Values estimated by a neural network

Crystal; Symmetry; Case; Theory; Remark; Result
Nb₃Cu electrode on a-HfO₂; -; -; ML-r2SCAN meta-GGA; a learned potential made the glass; unrelaxed W_sep 2.58 J m⁻²
cubic NiZn₂; No. 225; -; ML-r2SCAN meta-GGA; -; room-temperature resistivity 6.6 μΩ-cm
tetragonal ordered ZnTe₀.₅S₀.₅; No. 122; S-site P; ML-r2SCAN+rVV10 with HSE06 band edges; further charges may be stable; charge-state transition level (+1/0) referenced to the VBM 0.08 eV
orthorhombic Ba₂Ga₂O₅; No. 46; interstitial O; an ML model of the study of a defect (r2SCAN, against HSE06's band edges, with one trapped carrier's self-interaction removed); further charges may be stable; E_form (mid-gap Fermi level, growth conditions favoring the defect) 0.57 eV
orthorhombic RuReSiO₈; No. 20; Ru vacancy, at the allowed chemical potentials that minimize its formation energy; ML-r2SCAN with HSE06 band edges; further charges may be stable; ΔHf (EF = E_VBM + Eg/2) 5.73 eV
junction between KSb₀.₇₅Nb₀.₂₅O₃ and SrSn₀.₇₅Hf₀.₂₅O₃, (001) orientation, at the in-plane lattice constant of LaScO₃; -; -; an ML model of a dielectric-dependent hybrid+SOC; this method failed a lab check; CBM of SrHf₀.₂₅Sn₀.₇₅O₃ relative to KNb₀.₂₅Sb₀.₇₅O₃ 2.46 eV
Y5MgAsRu2O11; C2/c; O vacancy; ML-DD-RSH-CAM; further charges may be stable; charge-state transition level (+1/0) referenced to the VBM 1.42 eV
1L-PtSe₂/Cd (101̄0); -; -; ML-r2SCAN+rVV10 with HSE06 band edges; this method failed a lab check; n-type SBH 0.68 eV
triclinic W₂₆S₅₃; No. 1; -; ML-r2SCAN meta-GGA; -; predicted band gap Eg 1.02 eV
Tm3Al4Ag3Sn3Pd10; Cm; (31-1) surface; ML-r2SCAN meta-GGA; -; WF 4.20 eV
Hf₁₅Zr₁₃.₄Y₁₁.₁O₃₄.₅N₂₆ glass; -; -; ML-r2SCAN with HSE06's shift; "a learned potential made the glass; this method failed a lab check"; predicted Tauc optical gap 3.25 eV
junction between CaSnO₃ and LaScO₃, (001) orientation, at the in-plane lattice constant of GdScO₃; -; -; an ML model of a dielectric-dependent hybrid+SOC; this method failed a lab check; CBM of LaScO₃ relative to CaSnO₃ 2.19 eV
monoclinic BaLi₂SnS₄; No. 11; -; ML-GW (G₀W₀@r2SCAN); -; predicted band gap Eg 3.98 eV
orthorhombic LiMg₄N₃; No. 63; -; ML-r2SCAN meta-GGA; -; formation enthalpy -0.79 eV per atom
rhombohedral AlTe; No. 148; temperature: 300; ML-r2SCAN meta-GGA; -; κL (avg., isotopically pure, 300 K, r2SCAN-BTE) 8.4 W/m-K
1L-α-In₂Se₃ (octahedral In down)/Cu (100); -; -; ML-r2SCAN+rVV10; -; unrelaxed work of adhesion 1.58 J m⁻²
BaF₂ (111) (Fm3̄m)/SrMg₂N₂ (101̄1) (P3̄m1) junction, coincidence cell 3; -; -; ML-r2SCAN+rVV10 with HSE06 band edges; -; VBM of BaF₂ relative to SrMg₂N₂ -5.92 eV
rhombohedral Cu₃Ga₂AlO₆; No. 167; -; ML-r2SCAN, without spin-orbit coupling, over all directions; -; average electron effective mass 0.59 m0
monoclinic SrCoZnGe₂; No. 7; -; ML-DFT (PBEsol); -; bulk modulus B0 80 GPa
Ti-Ge-La-O glass (cation ratio Ti:Ge:La = 46:28:26); -; -; ML-r2SCAN meta-GGA; a learned potential made the glass; static dielectric constant 19.4
Ba2YCoO5; Pbcm; -; ML-r2SCAN+U; -; formation enthalpy -2.79 eV per atom
Fd-3m C(111) on P63/mmc MoTe2(0001); -; -; ML-r2SCAN+rVV10 with HSE06 band edges; -; VBM of C relative to MoTe₂ -1.01 eV
Mg (101̄1) (P6₃/mmc) grown on Cu₂S (101) (P4₃2₁2); -; -; ML-r2SCAN+rVV10; this method failed a lab check; work per unit area to separate the interface into two free surfaces 1.51 J m⁻²
hexagonal Cd₆GaN₅; No. 193; -; ML-r2SCAN meta-GGA; -; mean linear CTE at room temperature 9.5 ppm/°C